Estimated by a model fitted to DFT

1. Ni$_2$Ge(001) [Pnma] with an InBi(102) [P4/nmm] overlayer: ML-r²SCAN+rVV10 work of separation 2.4 J/m^2
2. Ti$_3$O(0001) [P$\bar{3}$1c] with a Ti$_2$InN(0001) [P6$_3$/mmc] overlayer: ML-r²SCAN+rVV10 work of separation 4.8 J/m^2
3. TiO$_2$(101) [P4$_2$/mnm] with a MgH$_2$(101) [P4$_2$/mnm] overlayer: ML-r²SCAN+rVV10 work of separation 2.2 J/m^2
4. Mg$_2$NF(101) [I4$_1$/amd] with a Dy(10$\bar{1}$1) [P6$_3$/mmc] overlayer: ML-r²SCAN+rVV10 (remark: this method failed a lab check: work of separation) work of separation 1.5 J/m^2
5. Fm-3m Pt(111) on Fm-3m Rb2SnCl6(110): ML-r²SCAN+rVV10 (remark: this method failed a lab check: work of separation) work of separation 0.5 J/m^2
6. Ce(001) on ZrO$_2$(001) (baddeleyite type): ML-r²SCAN+rVV10 (remark: this method failed a lab check: a work of adhesion's change between two substrates) work of separation 2.1 J/m^2
7. Fd-3m MgCu2(110) on Pm-3m CsPbBr3(110): ML-r²SCAN+rVV10 (remark: this method failed a lab check: work of separation) work of separation 0.8 J/m^2
8. Im-3m Fe(110) on Pnma Ni2Si(100): ML-r²SCAN+rVV10 work of separation 4.3 J/m^2